{"compound": "Zr6CoCu", "space_group": "#139", "system": "(102) facet", "method": "an ML model of the study of adsorption in HSE06+D4 (starting from r2SCAN's structures)", "E_ads(C) from HSE06+D4 [eV]": 0.04}
{"compound": "TiNi8Ga3", "space_group": "#51", "system": "(001) facet", "method": "ML-RPBE", "oxygen adsorption energy calculated with the RPBE functional [eV]": 0.10}
{"compound": "BaTa2", "space_group": "#194", "system": "(0001) facet", "method": "ML-DFT-r2SCAN", "Ead of F using r²SCAN [eV]": -2.75}
{"compound": "tungstia", "space_group": "#44", "system": "(100) facet", "method": "an ML model of the study of adsorption in HSE06+D4 (starting from r2SCAN's structures)", "OH adsorption energy (HSE06+D4) [eV]": 1.78}
{"compound": "Mn3FeGe3", "space_group": "#8", "system": "(20-1) facet", "method": "ML-DFT-r2SCAN", "CO adsorption energy using the regularized-restored SCAN (r²SCAN) functional [eV]": -1.50}
{"compound": "Cu4ZnAl5", "space_group": "P-3m1", "system": "(11-20) surface", "method": "an ML model of the study of adsorption in HSE06+D4 (starting from r2SCAN's structures)", "E_ads(S) from HSE06+D4 [eV]": -1.75}
{"compound": "Li5GeP3", "space_group": "C2/c", "system": "(100) surface", "method": "an ML model of the study of adsorption in HSE06+D4 (starting from r2SCAN's structures)", "E_ads(S) from HSE06+D4 [eV]": -0.81}
{"compound": "Ca2GaSi", "space_group": "#38", "system": "(102) facet", "method": "ML-RPBE", "carbon adsorption energy calculated with the RPBE functional [eV]": 2.75}